Estimates for ideal, clean interfaces

According to ML-predicted r²SCAN+rVV10, CdS (100) [F-43m] covered by NiSb (10-11) [P63/mmc] (remark: this method failed a lab check: work of separation) has a work of separation of 1.43 J/m².

At the ML-predicted r²SCAN+rVV10 level, R-3m Cs2O(10-14) on R-3m RbTmO2(10-11) shows a work of separation of 0.47 J/m².

At the ML-predicted r²SCAN+rVV10 level, TiSb2 (110) [I4/mcm] covered by Mo5Si3 (110) [I4/mcm] shows a work of separation of 2.59 J/m².

According to ML-predicted r²SCAN+rVV10, Si (100) [Fd-3m] covered by CuI (110) [F-43m] has a work of separation of 0.75 J/m².

According to ML-predicted r²SCAN+rVV10, Fe3Si (110) [Fm-3m] covered by Cu3Al (100) [Pmmn] has a work of separation of 3.3 J/m².

According to ML-predicted r²SCAN+rVV10, Ga (001) [Cmce] covered by Ta2Ni (211) [I4/mcm] has a work of separation of 3.6 J/m².

According to ML-predicted r²SCAN+rVV10, Mg2Ge (110) [Fm-3m] covered by Ti2O3 (0001) [R-3c] (remark: this method failed a lab check: work of separation) has a work of separation of 1.61 J/m².

According to ML-predicted r²SCAN+rVV10, SrSe (100) [Fm-3m] covered by Li (100) [Im-3m] (remark: this method failed a lab check: work of separation) has a work of separation of 0.5 J/m².